ML estimates (not simulated directly):

Compound, Method, Remark, Result
tetragonal CuGaSe2(110)/tetragonal PbTiO3(100) junction, ML-r2SCAN+rVV10 with HSE06 band edges, -, ΔEv (CuGaSe2 relative to PbTiO3) 1.46 eV
TaN(100)/InSe monolayer contact, ML-r2SCAN+rVV10 with HSE06 band edges, this method failed a lab check, Schottky barrier height for electrons 0.59 eV